Surrogate-model predictions

At the ML-r2SCAN+rVV10 level, P63/mmc Er(0001) on Pm-3m SrMg(111) shows an interfacial work of separation of 1.79 J m⁻². According to ML-r2SCAN+rVV10, AgI(100) (F-43m) on Ba2ZrO4(001) (I4/mmm) has an interfacial work of separation of 0.49 J m⁻².